Output of a DFT surrogate for materials that may not exist:

CsGeVCl6 (space group I41/a), (121) surface, from the bulk band edges
functional: ML-HSE06 hybrid DFT
ionization potential: 6.86 eV

barite (BaSO₄), (001) facet, from the bulk band edges
functional: ML-HSE06 hybrid DFT
ionization potential: 8.21 eV

VOCl (space group I4/m), (310) surface, from the bulk band edges
functional: ML-HSE06 hybrid DFT
ionization potential: 7.12 eV

Ca₃Ge₃Mo₂O₁₂ (110) (space group No. 230), from the bulk band edges
functional: ML-r2SCAN+rVV10
ionization potential: 5.19 eV

Rb₂Ca(TeO₃)₂ (011̄5) (space group No. 166), from the bulk band edges
functional: ML-HSE06 hybrid DFT
ionization potential: 6.10 eV

K₆NiSi₂O₈ (111) (space group No. 2), from the bulk band edges
functional: ML-HSE06 hybrid DFT
ionization potential: 3.86 eV

TmNbO₄ (011) (space group No. 13), from the bulk band edges
functional: ML-r2SCAN meta-GGA
remark: 4f levels left out
ionization potential: 6.29 eV

SrBe₂As₂ (101̄1) (space group No. 164), from the bulk band edges
functional: ML-r2SCAN meta-GGA
ionization potential: 3.51 eV

Zn₂CrAg₂MoO₉ (101̄) (space group No. 12), from the bulk band edges
functional: ML-r2SCAN meta-GGA
ionization potential: 6.26 eV

AgAsS (100) (space group No. 62), from the bulk band edges
functional: ML-r2SCAN meta-GGA
ionization potential: 4.62 eV

K₃In₂(PO₄)₃ (010) (space group No. 15), from the bulk band edges
functional: ML-r2SCAN meta-GGA
ionization potential: 6.41 eV

ScSn2O6 (space group P-1), (1-10) surface, from the bulk band edges
functional: ML-HSE06 hybrid DFT
ionization potential: 8.22 eV

ordered MnTe₀.₇₅S₀.₂₅ (112̄0) (space group No. 160), from the bulk band edges
functional: ML-r2SCAN+rVV10
ionization potential: 5.44 eV

NaBa₂VS₄ (010) (space group No. 40), from the bulk band edges
functional: ML-r2SCAN meta-GGA
ionization potential: 2.91 eV

Ca₄As₂O (101) (space group No. 139), from the bulk band edges
functional: ML-HSE06 hybrid DFT
ionization potential: 2.94 eV

LiAsSeO₆ (0001) (space group No. 149), from the bulk band edges
functional: ML-r2SCAN meta-GGA
ionization potential: 7.67 eV